Surrogate-model predictions

Crystal	Space group	System	Theory	Result
monoclinic ZrO2	-	B_Zr-Hf_Zr complex	surrogate HSE06	binding energy, neutral complex from neutral partners 0 eV
hexagonal La2O3	-	Ag on the La site next to Cl in place of one O atom	estimated HSE06	pair binding energy at total charge +1 1.33 eV
θ-Al2O3	-	C_O-Si_Al pair	ML-HSE06	binding energy associated with C_O(-1) + Si_Al(+1) → C_O–Si_Al(0) 1.51 eV
monoclinic Ga2O3	-	substitutional Mo on the Ga site as a nearest neighbour of Sn at a site normally held by Ga	ML-predicted HSE06	binding energy for E_F pinned at the host's own trapped hole's level -1.07 eV
diamond cubic Si	Fd-3m	B_Si-Li_i pair	ML-predicted HSE06	binding energy (positive if they attract) (B_Si(-1) + Li_i(+1) → B_Si–Li_i(0)) 0.34 eV
zinc-blende GaAs	-	Cu on Ga's site next to interstitial C	surrogate HSE06	reaction energy gain for Cu_Ga(-1) + C_i(+1) → Cu_Ga–C_i(0) 1.46 eV
HfZrO4	Pc	Se at an O site next to an Y_Zr substitution, an ordered alloy	estimated HSE06	binding energy of the +1 complex 0.53 eV
bixbyite In2O3	-	1NN complex of the Fe-on-In substitution with Hf substituting for In	ML-predicted HSE06	binding energy (positive if they attract) (Fe_In(-1) + Hf_In(+1) → Fe_In–Hf_In(0)) 0.5 eV
β-Si3N4	P63/m	P replacing a Si atom paired with substitutional Ta on the Si sublattice	estimated HSE06	binding energy (positive if they attract) (P_Si(+1) + Ta_Si(+1) → P_Si–Ta_Si(+2)) -0.4 eV
orthorhombic Si2N2O	-	La_Si-V_N complex	ML-HSE06	pair binding energy for a Fermi level at mid-gap 3.05 eV
rock-salt MgO	-	complex of calcium replacing a magnesium atom and sodium on the magnesium site	ML-estimated HSE06	binding energy, neutral complex from neutral partners 0.24 eV
hexagonal BN	-	Ga on B's site next to Y on B's site	estimated HSE06	binding energy of the -1 complex 0.53 eV
rutile TiO2	-	Ge on Ti's site next to interstitial C	ML-HSE06	binding energy of the neutral pair 0.19 eV
monoclinic HfO2	P21/c	F-on-O substitution paired with an interstitial Cu atom at nearest-neighbour distance	estimated HSE06	neutral-state association energy 1.45 eV
hexagonal GaN	-	complex of a Si_Ga substitution and a Li interstitial	estimated HSE06	binding energy with pair and constituents neutral -0.5 eV
quartz-type GeO2	-	Cu at an interstitial site directly beside Hf occupying one Ge site	ML-estimated HSE06	Fermi-level-dependent binding energy at mid-gap 0.28 eV
wurtzite ZnO	P63mc	nearest-neighbor pair of tantalum in place of one zinc atom and lithium at a zinc site	ML-estimated HSE06	binding energy (positive if they attract) (Fermi level at the valence band's top) 1.39 eV
zinc-blende SiC	-	Al on Si's site next to N on Si's site	estimated HSE06	energy gain upon Al_Si(-1) + N_Si(+1) → Al_Si–N_Si(0) 0.66 eV